Estimated by a model fitted to DFT

## monoclinic O<sub>2</sub>Zr in P2<sub>1</sub>/c, tungsten replacing zirconium complexed with manganese replacing zirconium
ML-estimated hybrid DFT (HSE06) results
binding energy (positive if they attract) (Mn_Zr(-2) + W_Zr(+1) → Mn_Zr–W_Zr(-1)): 0.65 eV

## HfO2 in Pca21, vacancy of Hf next to interstitial O
ML-predicted hybrid DFT (HSE06) results
binding energy (positive if they attract) (Fermi level at the conduction band's bottom): -0.18 eV

## periclase (MgO), interstitial carbon complexed with gallium replacing magnesium
ML-predicted hybrid DFT (HSE06) results
binding energy (positive if they attract) (Fermi level at mid-gap): 0.33 eV

## indium gallium zinc oxide InGaZnO<sub>4</sub> in P2/m, zirconium replacing zinc complexed with oxygen on the indium site, ordered alloy structure
ML-predicted hybrid DFT (HSE06) results
remark: shallow levels aren't counted
transition level above valence band (+1/0): 2.96 eV